Estimates for ideal, clean interfaces

* Im-3m Nb(111) on Pnnm CrB4(001): ML-estimated r²SCAN+rVV10 interfacial work of separation 4.45 J m⁻²
* Cmcm Pd3Te2(021) on Pm-3m VRh3(110): ML-estimated r²SCAN+rVV10 interfacial work of separation 3.46 J m⁻²